Ca5Nb4O15(10-10) surface (P-3m1), from the bulk band edges / ML-r²SCAN / IP 6.36 eV
ZnU2O6(30-34) surface (P321), from the bulk band edges / ML-r²SCAN / IP 5.45 eV
BiNb7O19(0001) surface (P-6c2), from the bulk band edges / ML-HSE / IP 9.13 eV
AgSn2(PO4)3(11-20) surface (R-3), from the bulk band edges / ML-HSE / IP 9.48 eV
BaZn2Si2O7 (Cmcm), (111) surface, from the bulk band edges / ML-HSE / IP 7.04 eV
cubic double perovskite Ba2ZnWO6(110) surface, from the bulk band edges / ML-r²SCAN / IP 6.37 eV
Sr2VO4Br(010) surface (Pbcm), from the bulk band edges / ML-HSE / IP 7.30 eV
Cu(OCN)2(01-1) surface (P-1), from the bulk band edges / ML-HSE / IP 7.87 eV
Ba9Nb3InN10(001) surface (Cmcm), from the bulk band edges / ML-r²SCAN / IP 2.42 eV
CaHf5ThO13(110) surface (Pna21), from the bulk band edges / ML-HSE / IP 7.11 eV
La2Se2O9(001) surface (C2), from the bulk band edges / ML-r2SCAN+rVV10 / IP 7.58 eV
NaVF5(11-2) surface (C2/c), from the bulk band edges / ML-HSE / IP 8.80 eV
SrRuTaO6(11-20) surface (P312), from the bulk band edges / ML-HSE / IP 7.56 eV
Sr7Zn2Sn2B6O22 (C2221), (010) surface, from the bulk band edges / ML-r²SCAN / IP 5.61 eV
BaZrO3 (R-3), (01-12) surface, from the bulk band edges / ML-HSE / IP 5.45 eV
VO(AsO4) (Pnma), (100) face, from the bulk band edges / ML-r²SCAN / IP 9.17 eV